Rough figures, taken from calculations and perturbed at random.

The value we adopt for the approximate r2SCAN energy of segregation per defect of a Σ11(113) CSL boundary in Rh decorated with P in interstice 1 and H in interstice 2 is about -0.27 eV.
For a Σ11(113) grain boundary in Ir with C in hole 1, approximate r2SCAN gives the energy of segregation per defect as about -0.41 eV.
Q: What is the approximate LDA (VASP, on a learned potential's structure) energy of segregation per defect for the Cu Σ5(210) GB with interstitial O (site 1) in a 2× supercell? A: -1.5 eV.
The approximate r2SCAN (Ansatz, on a learned potential's structure, coarse mesh) energy of segregation per defect for the Ru(10-11) GB with C_i at site 1 is about -0.67 eV.
